Estimates, from a fitted model

Columns: ML-estimated elastic modulus [GPa]; ML-estimated average atomic volume [Å³ per atom]
CoTiAs, 242 13.64
Mn3CoC0.0296N0.7104, 223 11.36
AlWFe2, 270 12.60
Fe0.9Ni0.1, 182 11.92
PdAs3, 120 19.40
La13Pt126, 177 16.78
Co2TiMgN2, 247 10.77
Nb4TiSiGe4, 259 16.10
MoI2O8, 50.1 14.86
RuBiHf, 131 20.6
TaNbMo, 188 17.21
InRhMn, 125 16.55
LaY0.99Ca0.01O3, 176 15.29
Fe3.34Ge0.66N0.95 [I4/mcm], 189 10.87
Al0.85Ga0.15H2, 41.3 11.20
Hf0.42Nb0.58B2, 543 9.22
B3.3Si0.7Sb0.86, 279 12.05
Ni2Bi2PdZr, 102 18.66
Pt2ZrZnSb2, 124 20.6
MnSi0.1P0.9 [Fm-3m], 212 13.28
Co6Y, 150 13.59
Nb2IrC, 324 13.73
Pd2Sb2Pr [I4/mmm], 78 21.8
FeMg2C [P63/mmc], 141 13.56
Pd2Gd, 120 18.41
Ag2Se0.9S0.1 [P212121], 34.5 20.1
Pb2Nb, 75 23.8
Pt4MgAs2, 113 16.33
Zr3Ge, 156 20.8
MnSbAu2, 49.8 18.75
Pd2Mn0.4P0.6Sn, 92 16.42
Ta2CoSi, 307 14.66